orthorhombic MgCd2S3 [Imm2, #44], (010) slab, from the bulk band edges by ML-HSE06 → ionization energy 7.01 eV
Sr2YCoO5 [C2/m], (100) surface, from the bulk band edges by ML-r2SCAN+U → ionization energy 4.26 eV
monoclinic iron vanadate [P2/c, #13], (010) slab, from the bulk band edges by ML-HSE06 → ionization energy 8.24 eV
SrAg2SiO4 [I222], (011) surface, from the bulk band edges by ML-HSE06 → ionization energy 4.20 eV